Surrogate-model predictions

monoclinic HfO2, first-neighbour pair formed by the B-on-Hf substitution and a single Ta atom replacing Hf; estimated HSE06; complex binding energy, B_Hf(0) + Ta_Hf(+1) → B_Hf–Ta_Hf(+1): 0.3 eV
zinc-blende GaAs, Mg_Ga-W_Ga pair; ML-HSE06 (remark: shallow levels aren't counted); position of the +1/0 level above the VBM: 0.66 eV
hexagonal La2O3, complex of N on the O sublattice and one Si atom in place of a host La atom at nearest-neighbour separation; estimated HSE06 (remark: shallow levels aren't counted); +5/+4 thermodynamic level (from VBM): 1.72 eV
α-Al2O3, one P atom in place of a host Al atom directly beside substitutional Na on the Al site; estimated HSE06 (remark: shallow levels aren't counted); transition level above valence band (0/-2): 5.73 eV
4H-SiC, Cl_Si-Mg_Si pair; ML-estimated HSE06 (remark: shallow levels aren't counted); ε(0/-1) above the valence band maximum: 2.03 eV
wurtzite AlN in P63mc, vacant N site next to a N vacancy; estimated HSE06 (remark: shallow levels aren't counted); 0/-1 level relative to the VBM: 4.56 eV
diamond-cubic Ge in Fd-3m, Al on Ge's site next to Ni on Ge's site; ML-estimated HSE06; equilibrium binding energy at mid-gap: 0.25 eV
zinc-blende ZnS in F-43m, Ag_Zn-C_Zn complex; estimated HSE06; reaction energy gain for Ag_Zn(0) + C_Zn(+2) → Ag_Zn–C_Zn(+2): 0.57 eV